Rough figures, taken from calculations and perturbed at random.

Within approximate HSE06 hybrid DFT, the binding energy E<sub>b</sub> for n-type limit, E<sub>F</sub> = E<sub>c</sub> (> 0 is attractive) for a Ni–In defect pair (Ni<sub>i</sub>–In<sub>Si</sub>) in diamond cubic elemental silicon (Fd-3m) comes to -0.22 eV.
The binding energy E<sub>b</sub> for C<sub>Si</sub><sup>0</sup> + Pt<sub>Si</sub><sup>0</sup> → (C<sub>Si</sub>-Pt<sub>Si</sub>)<sup>0</sup> (> 0 is attractive) for a Pt–C defect pair (Pt<sub>Si</sub>–C<sub>Si</sub>) in diamond cubic elemental silicon, according to approximate HSE06 hybrid DFT, is about 0.9 eV.
At the approximate HSE06 hybrid DFT level, the binding energy E<sub>b</sub> for E<sub>F</sub> = E<sub>v</sub> + E<sub>g</sub>/2 (> 0 is attractive) for a Ge–Ge defect pair (Ge<sub>Si</sub>–Ge<sub>Si</sub>) in alpha-quartz silicon(IV) oxide is about -0.2 eV.
Within the approximate HSE06 hybrid DFT approximation, the binding energy E<sub>b</sub> for Al<sub>Si</sub><sup>-</sup> + C<sub>O</sub><sup>+</sup> → (Al<sub>Si</sub>-C<sub>O</sub>)<sup>0</sup> (> 0 is attractive) for a C–Al defect pair (C<sub>O</sub>–Al<sub>Si</sub>) in alpha-quartz silicon(IV) oxide (P3<sub>2</sub>21) (remark: Al_Si–C_O(0) has rearranged away from the named sites) takes the value 1.8 eV.
The short answer is that the approximate r2SCAN meta-GGA binding energy E<sub>b</sub> for Al<sub>Si</sub><sup>-</sup> + B<sub>Si</sub><sup>-</sup> → (Al<sub>Si</sub>-B<sub>Si</sub>)<sup>2-</sup> (> 0 is attractive) for a B–Al defect pair (B<sub>Si</sub>–Al<sub>Si</sub>) in hafnon (hafnium(IV) silicate) (remark: Al_Si–B_Si can rearrange into a lower defect) is -0.03 eV.
Based on approximate HSE06 hybrid DFT, the binding energy E<sub>b</sub> for Fermi level at the host's own trapped hole's level (> 0 is attractive) for a H–Ta defect pair (H<sub>i</sub>–Ta<sub>Hf</sub>) in polar orthorhombic hafnium dioxide (Pca2<sub>1</sub>) is estimated at about -0.4 eV.
The binding energy E<sub>b</sub> for F<sub>O</sub><sup>+</sup> + N<sub>O</sub><sup>+</sup> → (F<sub>O</sub>-N<sub>O</sub>)<sup>2+</sup> (> 0 is attractive) obtained with approximate HSE06 hybrid DFT for a N–F defect pair (N<sub>O</sub>–F<sub>O</sub>) in zircon-type hafnium(IV) silicate is -0.27 eV.
For a vacancy–Hf defect pair (V<sub>Ge</sub>–Hf<sub>Ge</sub>) in quartz-type germanium oxide (remark: v_Ge can rearrange into a lower defect), the binding energy E<sub>b</sub> for Hf<sub>Ge</sub><sup>0</sup> + V<sub>Ge</sub><sup>-</sup> → (Hf<sub>Ge</sub>-V<sub>Ge</sub>)<sup>-</sup> (> 0 is attractive) expected from approximate HSE06 hybrid DFT is about 2.65 eV.
Note on a vacancy–P defect pair (V<sub>Ge</sub>–P<sub>Ge</sub>) in alpha-quartz germanium oxide (P3<sub>1</sub>21) (remark: the host may rearrange around P_Ge–v_Ge(0); P_Ge–v_Ge can rearrange into a lower defect; v_Ge can rearrange into a lower defect): binding energy E<sub>b</sub> for P<sub>Ge</sub><sup>+</sup> + V<sub>Ge</sub><sup>-</sup> → (P<sub>Ge</sub>-V<sub>Ge</sub>)<sup>0</sup> (> 0 is attractive) with approximate r2SCAN meta-GGA is 2.39 eV.
Going by approximate PBE0, the binding energy E<sub>b</sub> for C<sub>O</sub><sup>4+</sup> + Sc<sub>Zr</sub><sup>-</sup> → (C<sub>O</sub>-Sc<sub>Zr</sub>)<sup>3+</sup> (> 0 is attractive) for a Sc–C defect pair (Sc<sub>Zr</sub>–C<sub>O</sub>) in m-zirconium oxide (remark: C_O–Sc_Zr(+3) has rearranged away from the named sites; the host may rearrange around C_O(+4)) should be about 1.36 eV.
We consider a vacancy–W defect pair (V<sub>In</sub>–W<sub>In</sub>) in indium gallium zinc oxide (P2/m, atomically ordered alloy) (remark: W_In(+3) may not be converged), for which the approximate HSE06 hybrid DFT binding energy E<sub>b</sub> for W<sub>In</sub><sup>3+</sup> + V<sub>In</sub><sup>-</sup> → (W<sub>In</sub>-V<sub>In</sub>)<sup>2+</sup> (> 0 is attractive) is 1.9 eV.
The binding energy E<sub>b</sub> for Al<sub>Si</sub><sup>-</sup> + V<sub>Si</sub><sup>0</sup> → (Al<sub>Si</sub>-V<sub>Si</sub>)<sup>-</sup> (> 0 is attractive) for a vacancy–Al defect pair (V<sub>Si</sub>–Al<sub>Si</sub>) in 4H-carborundum (P6<sub>3</sub>mc) (remark: Al_Si–v_Si(-1) can rearrange into a lower defect; Al_Si–v_Si can rearrange into a lower defect; v_Si can rearrange into a lower defect), according to approximate HSE06 hybrid DFT, is -0.04 eV.
For a Sr–Sc defect pair (Sr<sub>Hf</sub>–Sc<sub>Hf</sub>) in o-hafnium dioxide (Pca2<sub>1</sub>), we find the approximate PBE0 binding energy E<sub>b</sub> for Sc<sub>Hf</sub><sup>-</sup> + Sr<sub>Hf</sub><sup>2-</sup> → (Sc<sub>Hf</sub>-Sr<sub>Hf</sub>)<sup>3-</sup> (> 0 is attractive) to be -0.08 eV.
Density functional theory with approximate PBE0 puts the binding energy E<sub>b</sub> for Sr<sub>Hf</sub><sup>-</sup> + Cu<sub>i</sub><sup>2+</sup> → (Sr<sub>Hf</sub>-Cu<sub>i</sub>)<sup>+</sup> (> 0 is attractive) for a Cu–Sr defect pair (Cu<sub>i</sub>–Sr<sub>Hf</sub>) in monoclinic hafnium dioxide (P2<sub>1</sub>/c) at about 1.38 eV.
